| crystal | space group | system | theory | surface energy γ [J m⁻²] |
|---|---|---|---|---|
| Ni4Zr5C9 | I4/mmm | (110) surface | ML-DFT (r2SCAN) | 1.66 |
| MgInCrO$_4$ | Imma, No. 74 | (013) surface | ML-DFT (r2SCAN) | 1.61 |
| CaPbO$_3$ | P2$_1$/c, No. 14 | (100) surface | ML-r2SCAN+rVV10 | 1.14 |
| CuRh | I4$_1$/amd, No. 141 | (101) surface | ML-DFT (r2SCAN) | 2.14 |
| Tl$_3$Cu$_3$NiGeS$_8$ | F$\bar{4}$3m, No. 216 | (100) surface | ML-DFT (r2SCAN) | 0.29 |
| ZrIrAu | P$\bar{6}$2m, No. 189 | (20$\bar{2}$1) surface | ML-DFT (r2SCAN) | 1.69 |
| ZnPdTeO$_6$ | P$\bar{3}$1c, No. 163 | (0001) surface | ML-r2SCAN+rVV10 | 0.80 |
| Ga$_4$GeSe$_3$ | I4/mmm, No. 139 | (001) surface | ML-DFT-PBEsol | 0.34 |
| Gd$_3$NbO$_7$ | Pnma, No. 62 | (012) surface | ML-DFT (r2SCAN) | 0.99 |
| La$_5$PtTe$_4$ | I4/mmm, No. 139 | (211) surface | ML-DFT (r2SCAN) | 0.63 |
| PbCuCdGeTe4 | P-1 | (20-1) surface | ML-r2SCAN+rVV10 | 0.33 |
| InGeS | Fm-3 | (111) surface | ML-DFT (r2SCAN) | 0.52 |